Estimates, from a fitted model

# ML-estimated band gap [eV]; ML-estimated average atomic volume [Å³]; ML-estimated formation enthalpy [eV per atom]; ML-estimated shear modulus [GPa]
InCuSe1.8S0.2 (I-42d, no. 122), 0.98 23.9 -0.52 23
Sr0.364Ca0.546Y0.06TiO3, 3.33 11.57 -3.47 100
Cs0.6K1.4SnSe3, 2.25 34.4 -1.04 7.9
La0.25Nd0.75AsS, 0.95 22.7 -1.75 45
Er0.77Eu0.23PO4, 4.36 12.07 -3.33 62
Cu2HgGeTe3Se, 0.52 26.5 -0.20 20
NaTbS2O8, 7.17 12.68 -2.33 29
Rb3Nb2PS11, 2.09 26.5 -1.00 10
V0.9Cr0.1Cl3, 1.96 22.9 -1.49 11
Rb2TaCuO4, 3.04 19.40 -2.21 17
Cu2.05Mn0.98Sn0.9603Si0.0297Se4, 1.26 23.7 -0.45 20
Rb2Ti2SnSe11, 1.17 28.2 -0.85 12
Ba0.6Ca0.4O2, 4.20 14.71 -2.24 43
Si0.6SnGe0.4, 0.62 27.1 0.02 36
CsTe4GaHg2, 1.27 36.2 -0.51 10
Te0.94Sb0.06, 0.40 33.7 0.01 14
Sr2Cu0.95Mn0.05H2Se4O12, 2.90 14.19 -1.53 20
C2.91O0.09N, 2.20 12.20 0.22 17
GaCo2N3, 0.81 10.27 -0.12 74
CsInS6, 2.48 27.6 -0.60 10
CaNd2Ti3O10, 3.35 12.14 -3.54 80
Sr0.54Mg0.46S (Fm-3m, no. 225), 4.18 22.9 -2.11 38
Y2.4Lu5.6Sb2S15, 1.71 22.5 -1.84 32
Al0.23Ga0.77As, 1.71 22.6 -0.47 45